## orthorhombic Pa3Al5Ir3Pt4 (Immm, No. 71)
ML-r2SCAN results
bare plasma frequency ω_pl: 2.4 eV

## tetragonal LaZr4Zn5 (P4/mmm, No. 123)
ML-r2SCAN results
bare plasma frequency ω_pl: 2.4 eV

## orthorhombic Ca3LaZn3Pd4Au (Imm2, No. 44)
ML-r2SCAN results
bare plasma frequency ω_pl: 3.8 eV

## Cs3Co2Cl8 (R-3m)
ML-r²SCAN+U+rVV10 results
bare plasma frequency ω_pl: 0.6 eV

## triclinic Sc4V8Zn2BP2 (P-1, No. 2)
ML-r2SCAN results
bare plasma frequency ω_pl: 1.5 eV

## GePd3O4 (Pm-3n)
ML-r2SCAN results
bare plasma frequency ω_pl: 1.3 eV

## rhombohedral Tb3ThC2 (R-3m, No. 166)
ML-r2SCAN results
bare plasma frequency ω_pl: 2.7 eV

## Fe7Ni3 (P4/mmm)
ML-r2SCAN results
bare plasma frequency ω_pl: 6.3 eV

## Ni3Mg5Sb (P2/m)
ML-r2SCAN results
bare plasma frequency ω_pl: 3.7 eV

## tetragonal In2Au3Bi (P4/mmm, No. 123)
ML-r2SCAN results
bare plasma frequency ω_pl: 7.4 eV

## NbW2Mo (Fm-3m)
ML-r2SCAN results
bare plasma frequency ω_pl: 7.3 eV

## tetragonal Hf2Co2Ir2ZnZr (P-4m2, No. 115)
ML-r2SCAN results
bare plasma frequency ω_pl: 3.8 eV

## tetragonal UAu2Si2 (I4/mmm, No. 139)
ML-r2SCAN results
bare plasma frequency ω_pl: 2.9 eV

## hexagonal Zr3NiIrCaAl3 (P-6, No. 174)
ML-r2SCAN results
bare plasma frequency ω_pl: 3.0 eV

## tetragonal Zr11Sn18 (I-42d, No. 122)
ML-r2SCAN results
bare plasma frequency ω_pl: 2.1 eV

## cubic Cu4Ru6O19 (I23, No. 197)
ML-r2SCAN results
bare plasma frequency ω_pl: 0.8 eV

## tetragonal FeNi4Zn3 (I4/mmm, No. 139)
ML-r2SCAN results
bare plasma frequency ω_pl: 4.9 eV

## monoclinic Sr3Ca3Y4Sb8 (Cm, No. 8)
ML-r2SCAN results
bare plasma frequency ω_pl: 0.9 eV

## Zn5Fe6Bi2Rh3 (Cmcm)
ML-r2SCAN results
bare plasma frequency ω_pl: 3.3 eV

## tetragonal ZnCoIr2 (I-4m2, No. 119)
ML-r2SCAN results
bare plasma frequency ω_pl: 4.2 eV

## Ti2PdAu3 (Cmcm)
ML-r2SCAN results
bare plasma frequency ω_pl: 2.7 eV

## trigonal Ba8V9Te6Se18 (P3m1, No. 156)
ML-r²SCAN+rVV10 results
bare plasma frequency ω_pl: 0.5 eV

## monoclinic Zr12Mn2Ni3Mo (P2_1/m, No. 11)
ML-r2SCAN results
bare plasma frequency ω_pl: 1.7 eV

## tetragonal Ti4NbCo5 (P4/mmm, No. 123)
ML-r2SCAN results
bare plasma frequency ω_pl: 3.8 eV